Approximate values from a learned model for real and hypothetical materials (not simulated directly)

When a (210) slab of BaZn₁₁ [No. 141] is calculated with ML-DFT-r2SCAN, the WF is 3.60 eV.

We ran ML-DFT-r2SCAN on a (011) slab of NiRh₆Ga₅ [No. 71] and found that its WF is 4.59 eV.

When a (0001) slab of Zr₃Ti₂Sb₃ [No. 193] is calculated with ML-DFT-r2SCAN, the WF is 3.39 eV.

When the (010) surface of HgBi [Pmma] is calculated with ML-r2SCAN+rVV10, the WF is 4.16 eV.

When a (112) slab of MgAg₂Pd₉Au₄ [No. 12] is calculated with ML-DFT-r2SCAN, the WF is 4.95 eV.

When a (112̄0) slab of CaYPd₈B₂ [No. 191] is calculated with ML-DFT-PBEsol, the WF is 4.23 eV.

We ran ML-r2SCAN+rVV10 on a (001) slab of NdYbS₃ [No. 63] and found that its WF is 5.44 eV.

We ran ML-DFT-r2SCAN on a (102) slab of VLiMg₄ [No. 140] and found that its WF is 3.52 eV.